Properties predicted by machine learning for real and hypothetical materials (not simulated directly).

crystal	space group	method	remark	result
amorphous silicon aluminum oxynitride (Si$_{0.73}$Al$_{0.27}$O$_{0.782}$N$_{0.722}$)	-	ML-r²SCAN+rVV10	a learned potential made the glass	Young's modulus (Y) 169 GPa
RbBiPbSe$_3$	P-6	ML-r²SCAN+rVV10	-	m$_e$* 0.27 mₑ